Surrogate-model predictions for real and hypothetical materials (not first-principles results):

crystal & space group & method & width of the energy range where the principal components of Re ε differ in sign [eV] \\
\hline
monoclinic Au$_3$LaPt & P2$_1$/m & ML-r2SCAN & 0.000 \\
Ca6AuIn3 & P21/m & ML-r2SCAN & 0.000 \\
orthorhombic Au$_2$Ti$_3$Y & Pmc2$_1$ & ML-r2SCAN & 0.000 \\
InSn12Bi8Ir4Rh4 & Amm2 & ML-r2SCAN & 0.000 \\
rhombohedral Ac$_4$Mg$_2$Y & R$\bar{3}$m & ML-r2SCAN & 0.000 \\
monoclinic Ca$_2$In$_2$Ni & C2/m & ML-r2SCAN & 0.000 \\
BaCuGa3 & I-4m2 & ML-r2SCAN & 0.000 \\
Cu2TeSe & R3m & ML-r²SCAN+rVV10 & 0.000 \\
tetragonal Ge$_2$InIr$_2$ & I4/mmm & ML-r2SCAN & 0.000 \\
orthorhombic LaRuSn$_2$ & Cmcm & ML-r2SCAN & 0.000 \\
orthorhombic CoNbV$_2$ & Ama2 & ML-r2SCAN & 0.000 \\
Ca8MgCo2 & P-1 & ML-r2SCAN & 0.000 \\